## Cs2TcI4F2 (C2/m)
ML-r2SCAN+rVV10 shifted to the HSE06 gap results
birefringence at 589 nm: 0.71

## RbTiCr2O6 (P-1)
ML-r2SCAN+U shifted to the HSE06 gap results
birefringence at 589 nm: 0.86

## Rb2K4Co2O5 (P42/mnm)
ML-r2SCAN+U shifted to the HSE06 gap results
birefringence at 589 nm: 0.0223

## KTmP₄O₁₂ (No. 14)
ML-r2SCAN shifted to the HSE06 gap results
birefringence at 589 nm: 0.0161

## Li₈Y₂V₂Ge₄O₂₃ (No. 119)
ML-r2SCAN shifted to the HSE06 gap results
birefringence at 589 nm: 0.051

## ZnCo₂Ti₂O₈ (No. 148)
ML-r2SCAN+U shifted to the HSE06 gap results
birefringence at 589 nm: 0.128

## Na₃VO₃Se (No. 161)
ML-r2SCAN shifted to the HSE06 gap results
birefringence at 589 nm: 0.199

## magnesium chromate (MgCrO₄) (No. 15)
ML-r2SCAN shifted to the HSE06 gap results
birefringence at 589 nm: 0.108